# Values estimated by a neural network

When Ca2ZnN2 [C2/m] is calculated with ML-r²SCAN, the effective mass of a hole (m*h) is 1.24 m_0.
We ran ML-r2SCAN+rVV10 on 68SnO2·22TiO2·10TeO2 glass (remark: a learned potential made the glass) and found that its energy of formation is -2.04 eV/atom.
When the Ga0.3125In0.6875P–In0.875Al0.125As0.9375Sb0.0625 heterointerface on GaSb(001) is calculated with ML-HSE06+SOC (remark: this method failed a lab check), the conduction band offset Ec(second layer) − Ec(first layer) is -0.28 eV.
When HfO2 with a MoHf metal gate is calculated with ML-r²SCAN (remark: a learned potential made the glass), the work of separation W_sep without relaxation is 3.55 J/m^2.
When the (110) surface of Ta5GeSi2 [I4/mcm] is calculated with ML-RPBE, the E_ads(N) from RPBE is -1.99 eV.
We ran ML-r²SCAN on LaY2Co [Pnma] and found that its Drude plasma energy ħΩ_p is 1.54 eV.
We ran ML-r2SCAN+rVV10 with HSE06 band edges on Cd(0001) in contact with rhombohedral trifluoride-structured AlF3(11−20) and found that its barrier height ΦBn is 1.11 eV.
We ran ML-r²SCAN on ZrSbRuPt8 [Cmcm] and found that its Drude plasma energy ħΩ_p is 2.89 eV.